Estimates, from a fitted model

ML-estimated electron affinity χ [electronvolts]
Zn₀.₅₆Sn₁.₄₄N₂: 4.31
AsH5: 1.77
KGdP₂S₇: 3.32
CsAu₀.₉Ni₀.₁: 1.84
PbH₅B₂ISN₆ (P2₁/c, No. 14): 3.33
Li₅GeN₃: 1.22
Ca0.9Sr0.1O: 0.46
Zn₁.₅₂Sn₀.₄₈N₂: 4.31
BaLi₂SiSe₄: 3.31
BaHg₂S₃: 3.73
RbSnCl₃: 2.70
Li₂Al₂SnS₆: 3.89
CsK2P: 0.87
SrPdSeS: 3.72
Na₄CaTiSe₅: 2.70
CaH2Ga2BrN3: 2.66
K2BaGeSe4: 2.99
FeH3C4S2N3: 3.53
Zn1.16Sn0.84N2: 4.12
Ag₂TeSe₃: 3.79
K₂Al₂SiS₆: 2.05
Nd₂GePbSe₆: 3.87
AgGa₀.₆₇In₀.₃₃Se₂: 4.70